# Predictions of a model fitted to DFT for materials that may not exist

ML-r2SCAN meta-GGA run on CaMg3Se4 [P-3m1] finished: shear modulus of elasticity = 32.9 GPa
ML-r2SCAN meta-GGA run on Pm3DySn4Mo2Pt16 [I4/mmm] finished: plasma energy ħω_p = 2.76 eV
ML-r2SCAN+rVV10 with HSE06 band edges run on Ta3N5 (001) with a Pb (110) overlayer (remark: this method failed a lab check) finished: n-type Schottky barrier height = 0.41 eV
ML-r2SCAN+rVV10 with HSE06 band edges run on monolayer WSi2N4 on HfN(100) (remark: this method failed a lab check) finished: n-type Schottky barrier height = -0.02 eV